glassy hafnium zirconium silicon oxide (Hf0.53Zr0.25Si0.22O2) by ML-r²SCAN+rVV10 (remark: a learned potential made the glass) -> material density 6.88 g/cc